Calculated results with some random noise added

{"formula": "molybdenum sulfide (MoS2)", "sg": "P6_3/mmc", "case": "O_i diffusion, bulk 2H, q=0", "xc": "approximate r2SCAN", "(0 0 1) in-plane migration barrier [eV]": 1.87}
{"formula": "monoclinic ZrO2", "case": "complex of a N-for-O substitution and an O monovacancy", "xc": "approximate HSE06", "complex binding energy (energy cost of separating the pair) for N_O′ + V_O^{•} ⇌ (N_O–V_O)^{×} [eV]": 0.44}
{"formula": "beta-Ga2O3", "sg": "C2/m", "case": "complex of a N-for-O substitution and a S-for-O substitution", "xc": "approximate HSE06", "trap level E_t − E_v (-1/+1) [eV]": 3.31}
{"formula": "Ge", "case": "complex of Bi at a substitutional site and In at a substitutional site", "xc": "approximate HSE06", "complex binding energy (energy cost of separating the pair) for Fermi energy at the conduction band edge [eV]": 0.49}